# Properties predicted by machine learning for possibly hypothetical materials (not simulated directly)

monoclinic Nb2O5 (111) on tetragonal SnO (001) by ML-r2SCAN+rVV10 (remark: this method failed a lab check) → ideal work of separation 0.45 J/m^2
MoSi2-type OsAl2 (101) on cubic La2Hf2O7 (110) by ML-r2SCAN+rVV10 (remark: this method failed a lab check) → ideal work of separation 1.19 J/m^2
La2CrVS6 (P21/c) by ML-r2SCAN+rVV10 → directionally averaged lattice thermal conductivity κ_l at room temperature for a monoisotopic composition (Peierls–Boltzmann equation, r2SCAN) 2.68 W/m·K
Li3SbO4 (#13), point defect Cr_{Sb} by ML-HSE06 (remark: further charges may be stable) → (+1/0) donor level above the valence band 0.99 eV
V5HfSi2 (#115) by ML-r2SCAN → modulus of rigidity 73 GPa
amorphous Zr0.88Ba0.12Ox by ML-r2SCAN+rVV10 (remark: a learned potential made the glass) → mass density ρ_m 5.42 g/cm3
amorphous hafnium gallium oxynitride (Hf0.93Ga0.07O1.478N0.324) by ML-r2SCAN (remark: a learned potential made the glass) → static dielectric constant 20.9
amorphous Pb69Al31 oxide by ML-r2SCAN (remark: a learned potential made the glass) → static dielectric constant 16.8
MgSiS3 (#14), vacancy-mediated Mg self-diffusion, ion charge: 2, path: the easiest by ML-r2SCAN on a learned potential's paths → migration barrier E_m 0.83 eV
amorphous Te0.44Se0.36As0.1Sb0.1 by ML-r2SCAN+D3 (remark: a learned potential made the glass) → energy of formation (E_form) 0.03 eV per atom
(0001) K3Cu3As7Te14 surface (#148) by ML-r2SCAN+rVV10 → WF 4.76 eV
Eu2Mn3Nb3C2N2 (#64) by ML-r2SCAN → modulus of rigidity 85 GPa
Cu with Bi in solid solution (900 K) by ML-r2SCAN → free energy of solute segregation to grain boundaries -1.00 eV
Al0.9375In0.0625Sb/Ga0.875In0.125Sb heterojunction, (001) orientation, at the in-plane lattice constant of InAs by ML-HSE06 + SOC (remark: this method failed a lab check) → conduction band offset ΔE_c (positive if lower in In0.0625Al0.9375Sb) -0.46 eV
LiRuC3 (#148) by ML-HSE06 → estimated E_gap 0.07 eV
amorphous Zn43Hf41Ta16 oxide by ML-r2SCAN+rVV10 (remark: a learned potential made the glass) → mass density ρ_m 8.00 g/cm3